| Crystal | Space group | Theory | Result |
|---|---|---|---|
| monoclinic ScGa$_{2}$As$_{3}$Se$_{9}$O$_{3}$ | C2, #5 | ML-r2SCAN + SOC | conduction-electron spin splitting 1.3 meV |
| Li2Ca3Zn2P4 | P-3m1 | ML-r2SCAN + SOC | valence-band spin-splitting coefficient α 0.0000 eV Å |